Approximate values from a learned model for real and hypothetical materials:

| compound | space group | case | method | remark | E_vac − E_VBM [eV] |
|---|---|---|---|---|---|
| monoclinic CaVO2(PO4) | P21/c, monoclinic | (010)-oriented surface, from the bulk band edges | ML-r2SCAN meta-GGA | - | 7.6 |
| orthorhombic LaTiO3 (001) | Pnma, orthorhombic | from the bulk band edges | ML-HSE06 hybrid DFT | - | 3.4 |
| triclinic Zn3Bi4V6O24 (010) | P-1, triclinic | from the bulk band edges | ML-r2SCAN+U | - | 7.4 |
| trigonal ZnSe (20-21) | P3221, trigonal | from the bulk band edges | ML-HSE06 hybrid DFT | - | 6.2 |
| trigonal KYMg2Se4 (0001) | P-3m1, trigonal | from the bulk band edges | ML-r2SCAN meta-GGA | - | 2.2 |
| orthorhombic PbO (201) | Pbcm, orthorhombic | from the bulk band edges | ML-HSE06 hybrid DFT | - | 5.4 |
| tetragonal BaSe2 (100) | I4/mmm, tetragonal | from the bulk band edges | ML-r2SCAN+rVV10 | - | 4.5 |
| rhombohedral InAl(BO3)2 (10-14) | R-3, rhombohedral | from the bulk band edges | ML-HSE06 hybrid DFT | - | 8.9 |
| MgIn2Se2S2 | R-3m | (11-20) surface, from the bulk band edges | ML-r2SCAN+rVV10 | - | 6.1 |
| monoclinic C6H9NO6 (010) | Cc, monoclinic | from the bulk band edges | ML-HSE06 hybrid DFT | - | 7.5 |
| monoclinic InGa2As3 (010) | Cc, monoclinic | from the bulk band edges | ML-r2SCAN+rVV10 | - | 5.1 |
| Sr2SiO4 | P21/c | (110) surface, from the bulk band edges | ML-r2SCAN meta-GGA | - | 5.3 |
| Sr2BeZrO5 | Cmc21 | (130) surface, from the bulk band edges | ML-HSE06 hybrid DFT | - | 5.6 |
| triclinic Ho2O2Se (110) | P-1, triclinic | from the bulk band edges | ML-r2SCAN meta-GGA | 4f levels left out | 5.3 |
| monoclinic Rb2RuCl6 (100) | C2/m, monoclinic | from the bulk band edges | ML-r2SCAN+rVV10 | - | 5.6 |
| trigonal kalsilite (KAlSiO4) | - | (10-10)-oriented surface, from the bulk band edges | ML-HSE06 hybrid DFT | - | 7.4 |
| Ca2DyRuO6 | C2/m | (112) surface, from the bulk band edges | ML-HSE06 hybrid DFT | 4f levels left out | 6.6 |
| monoclinic Ra3Ga2Se6 (010) | C2/c, monoclinic | from the bulk band edges | ML-HSE06 hybrid DFT | - | 4.5 |
| tetragonal Mg3GeO (001) | I4/mcm, tetragonal | from the bulk band edges | ML-HSE06 hybrid DFT | - | 3.9 |
| CdO | Pnma | (021) surface, from the bulk band edges | ML-HSE06 hybrid DFT | - | 6.0 |
| monoclinic Cd5Bi2B3F25 (102) | Cm, monoclinic | from the bulk band edges | ML-HSE06 hybrid DFT | - | 9.8 |
| rhombohedral Mg3Sc4O9 (0001) | R3, rhombohedral | from the bulk band edges | ML-HSE06 hybrid DFT | - | 5.8 |
| monoclinic Sr2BiNO6 (20-1) | C2/m, monoclinic | from the bulk band edges | ML-r2SCAN meta-GGA | - | 4.8 |
| orthorhombic Sn3BN5 (100) | Pbam, orthorhombic | from the bulk band edges | ML-r2SCAN meta-GGA | - | 5.8 |